Estimated by a model fitted to DFT

Formula  Functional  Remark  Work of separation [J/m2]
Zr5Te4(100)/LaYO3(110)  ML-estimated r²SCAN+rVV10  this method failed a lab check: work of separation  1.16
Tl(10-11)/AuSn4(001)  ML-estimated r²SCAN+rVV10  -  0.92
SrN2O6(110)/Rb2Se(110)  ML-estimated r²SCAN+rVV10  -  0.54
MnAl(201)/Cu3TaSe4(110)  ML-estimated r²SCAN+rVV10  this method failed a lab check: work of separation  1.47
P4132 Mo3Al2C(100) on R-3c Ga2O3(10-11)  ML-estimated r²SCAN+rVV10  this method failed a lab check: work of separation  2.53
Ir2P(110)/ZrMo2(110)  ML-estimated r²SCAN+rVV10  -  5.31
Sr3SnO(100)/VIr3(100)  ML-estimated r²SCAN+rVV10  -  2.8
Ta2Se(001)/CaTiO3(010)  ML-estimated r²SCAN+rVV10  this method failed a lab check: work of separation  0.44
Nb3Pt(100)/Fe(110)  ML-estimated r²SCAN+rVV10  -  4.61
Cmcm BaPd(010) on Pm-3m PbTiO3(100)  ML-estimated r²SCAN+rVV10  this method failed a lab check: work of separation  1.14
Ba2HfS4(001)/Cu3VSe4(100)  ML-estimated r²SCAN+rVV10  -  0.77
Hf2Ge(101)/NiSi2(111)  ML-estimated r²SCAN+rVV10  -  2.9